A fitted model's guesses for materials that may not exist

- LaNb2B6 (Immm): ML-r²SCAN electrical resistivity at 300 K 17.9 micro-ohm cm
- RhAl4 (I4/mmm): ML-r²SCAN electrical resistivity at 300 K 15.4 micro-ohm cm
- Ba6Cu3Sn4Sb8Ir9 (Cmmm): ML-r²SCAN electrical resistivity at 300 K 78 micro-ohm cm
- Ti8Ta24CuHg7 (P3): ML-r²SCAN electrical resistivity at 300 K 107 micro-ohm cm
- HfTi3OsZn3Sb4 (R3m): ML-r²SCAN electrical resistivity at 300 K 98 micro-ohm cm
- Y9Mg2Sc2VCo (R3): ML-r²SCAN electrical resistivity at 300 K 197 micro-ohm cm
- ThRhTi (P-62m): ML-PBEsol+SOC electrical resistivity at 300 K 74 micro-ohm cm
- VReB2 (Amm2): ML-r²SCAN electrical resistivity at 300 K 17.2 micro-ohm cm
- SrCa2Si9Ru3 (Cmcm): ML-r²SCAN electrical resistivity at 300 K 75 micro-ohm cm
- Pd5CuSn2 (P4mm): ML-r²SCAN electrical resistivity at 300 K 10.4 micro-ohm cm
- SrLaGa12Hg12 (Pm): ML-r²SCAN electrical resistivity at 300 K 66 micro-ohm cm
- Ir4Sn (I4/m): ML-r²SCAN electrical resistivity at 300 K 38.8 micro-ohm cm
- V14MoRh (P4/mmm): ML-PBEsol+SOC electrical resistivity at 300 K 20.6 micro-ohm cm
- YPdIn (P-62m): ML-r²SCAN electrical resistivity at 300 K 51 micro-ohm cm
- ScHfCo (C2/m): ML-PBEsol electrical resistivity at 300 K 78 micro-ohm cm
- Ba4GaSi3 (Pmm2): ML-r²SCAN electrical resistivity at 300 K 117 micro-ohm cm
- MgCu2-type ErAl2: ML-PBEsol electrical resistivity at 300 K 31.2 micro-ohm cm
- La2MgGe2 (P4/mbm): ML-r²SCAN electrical resistivity at 300 K 66 micro-ohm cm
- V3Sn2S2 (R-3m): ML-r²SCAN electrical resistivity at 300 K 87 micro-ohm cm
- PtAg4Au (P4/mmm): ML-r²SCAN electrical resistivity at 300 K 3.13 micro-ohm cm
- LaBiSe (P4/nmm): ML-r²SCAN electrical resistivity at 300 K 29.6 micro-ohm cm
- Bi4Mn6O19 (I23): ML-r²SCAN electrical resistivity at 300 K 111 micro-ohm cm
- Rh3Cu2Al5 (R-3m): ML-r²SCAN electrical resistivity at 300 K 13.9 micro-ohm cm
- Yb4AlTe3 (P2/c): ML-r²SCAN electrical resistivity at 300 K 48 micro-ohm cm
- Hf3N (P6_322): ML-r²SCAN electrical resistivity at 300 K 67 micro-ohm cm
- FePtP (Pmm2): ML-r²SCAN electrical resistivity at 300 K 65 micro-ohm cm
- DyY3 (Fm-3m): ML-r²SCAN electrical resistivity at 300 K 68 micro-ohm cm
- YMg4Au5 (P4/mmm): ML-r²SCAN electrical resistivity at 300 K 11.3 micro-ohm cm
- Pd2InSb (P2_1/c): ML-PBEsol electrical resistivity at 300 K 21.7 micro-ohm cm
- InMo2 (Fm-3m): ML-PBEsol+SOC electrical resistivity at 300 K 26.1 micro-ohm cm
- Ta5VSiB7 (P4/nmm): ML-r²SCAN electrical resistivity at 300 K 18.4 micro-ohm cm
- Y4Ti21Al7NiIr30 (I-4m2): ML-r²SCAN electrical resistivity at 300 K 51 micro-ohm cm